Estimates from a network trained on simulations for materials that may not exist (not calculations):

Compound & Symmetry & Theory & Imaginary dielectric function ε2 (interband only) at 5 eV \\
\hline
Ni3Ir2 & Immm & ML-r2SCAN meta-GGA & 5.6 \\
Pd7SnP2Te2 & I4/mmm & ML-r2SCAN meta-GGA & 5.3 \\
La3SnSb2 & Immm & ML-r²SCAN+rVV10 & 9 \\
TbZn22 & Fd-3m & ML-r2SCAN meta-GGA & 3.5 \\
Rh3MnC4 & I4/mmm & ML-r2SCAN meta-GGA & 9 \\
Tl2Ca2Bi3 & Cmmm & ML-r²SCAN+rVV10 & 5.1 \\
LaPdAgSn2 & C2/c & ML-r2SCAN meta-GGA & 7.8 \\
BaNiCuAl5 & Imm2 & ML-r2SCAN meta-GGA & 5.9 \\